# Predictions of a model fitted to DFT for real and hypothetical materials (not calculations)

| formula | symmetry | case | theory | remark | result |
|---|---|---|---|---|---|
| ZnPd2S4 | Fd-3m | (311) surface | ML-DFT (r2SCAN) | - | surface energy 0.63 J/m² |
| W3Cr gate electrode on amorphous Al2O3 | - | - | ML-DFT (r2SCAN) | a learned potential made the glass; this method failed a lab check | effective work function 4.05 eV |
| KBaPbUO7(12-1) surface | P21/m, no. 11 | - | ML-DFT (r2SCAN) | - | ionization potential 6.03 eV |
| InxGa1−xAs (x = 0.1875)/In0.375Al0.5625Ga0.0625As interface, strained to GaAs (001) | - | - | ML-HSE06 with spin–orbit coupling | this method failed a lab check | hole barrier from the first layer into the second 0.25 eV |
| a-SiO2/a-HfO2 interface with Dy–Cs oxide interlayer (cation ratio 75:25) | - | - | ML-DFT (r2SCAN) | a learned potential made the glass; this method failed a lab check; the HfO2 is largely crystalline | threshold shift -0.739 V |
| FePd5N | Cmmm, no. 65 | (Pd_Fe + Fe_Pd) defect complex, charge: 0 | ML-DFT (r2SCAN) | - | energy to exchange two nearby atoms 0.53 eV |
| Y3Hf3Si4Rh4 | Fmm2, no. 42 | - | ML-DFT (r2SCAN) | - | estimated band gap 0.00 eV |
| AgGa(SO4)2 | P-1, no. 2 | - | ML-DFT (r2SCAN) | - | mean electron mass 0.52 electron masses |
| Mn4AlFe8Rh | Pm, no. 6 | - | ML-DFT (r2SCAN) | - | estimated band gap 0.00 eV |
| Mg24SbAs12P3 | I212121 | - | ML-r2SCAN+rVV10 | - | bulk modulus 56 GPa |
| tellurium | Im-3m, no. 229 | isolated Mg solute atom | ML-DFT (r2SCAN) | - | heat of solution from its element -1.45 eV |
| SrMgHgP2(010) surface | P21/m, no. 11 | - | ML-DFT-PBEsol | - | surface energy 0.68 J/m² |
| AlTl2I9 | Cmcm, no. 63 | - | ML-DFT (r2SCAN) | - | bulk modulus 8.0 GPa |
| Bi(0001) coating on MgAl2O4(001) | - | - | ML-r2SCAN+rVV10 | this method failed a lab check | work of separation 0.31 J/m² |
| Ti4Sb7Se17 | Fm-3m, no. 225 | - | ML-hybrid DFT (HSE06) | - | estimated band gap 0.21 eV |
| Os(0001) coating on ZnO(10−10) | - | - | ML-r2SCAN+rVV10 with HSE06 band edges | - | electron barrier 0.28 eV |
| NiMnTaO6 | P42nm, no. 102 | - | ML-DFT-PBEsol | - | resistivity at 300 K 73 μΩ cm |
| Ho2S4O15 | P21/c | at 300 K | ML-DFT (r2SCAN) | - | isotopically pure lattice thermal conductivity 1.12 W/(m K) |
| santite (KB5O6(OH)4·2H2O) | - | - | ML-r2SCAN+rVV10 | - | hole mass 14.1 m_e |
| Fm-3m Al(111) contact on C2/c SrGa4O7(100) | - | - | ML-r2SCAN+rVV10 with HSE06 band edges | this method failed a lab check | electron barrier 0.72 eV |
| FrIn(SO4)2 | C2/m, no. 12 | - | ML-DFT (r2SCAN) | - | hole mass 4.5 m_e |
| Fm-3m Al(111) contact on I222 Ag2BaSnS4(010) | - | - | ML-r2SCAN+rVV10 with HSE06 band edges | this method failed a lab check | electron barrier 0.87 eV |
| Ba2Al3Ag12SbTe11 | R-3, no. 148 | - | ML-HSE06+D3 | - | energy of formation -0.46 eV per atom |
| CuZn2AlSe4 | I-42m, no. 121 | Zn-site Cr (Cr_Zn), at the chemical potential limit most favorable to the defect | ML-r2SCAN with HSE06 band edges | further charges may be stable | formation energy with Fermi level in mid gap 0.91 eV |
| CaPtInGa | Cmc21 | - | ML-DFT (r2SCAN) | - | shear modulus 35.5 GPa |
| Er5Si3 deposited on Si(110), with B segregation | - | - | ML-r2SCAN with HSE06 band edges | this method failed a lab check; 4f levels left out | electron barrier 0.40 eV |
| film of P-3m1 CaI2(0001) on P-31c Ti6O(0001), coincidence cell 2 | - | - | ML-r2SCAN+rVV10 | this method failed a lab check | work of separation 0.79 J/m² |
| glassy Se-As-In (23 at.% As and 10 at.% In, balance Se) | - | - | ML-r2SCAN+rVV10 | a learned potential made the glass | Young's modulus 17.8 GPa |
| P42/mnm MgF2(100)/P42/mnm MgF2(110) | - | - | ML-r2SCAN+rVV10 with HSE06 band edges | - | valence offset (film less substrate) -0.29 eV |
| NiCoMnF6 | P42nm, no. 102 | - | ML-hybrid DFT (HSE06) | - | estimated band gap 4.58 eV |
| film of P63/mmc RhTe(10-10) on Pm-3m YMg(110), coincidence cell 4 | - | - | ML-r2SCAN+rVV10 | this method failed a lab check | work of separation 2.53 J/m² |
| Pt2Si on SiGe(001) | - | - | ML-r2SCAN with HSE06 band edges | this method failed a lab check | electron barrier 0.81 eV |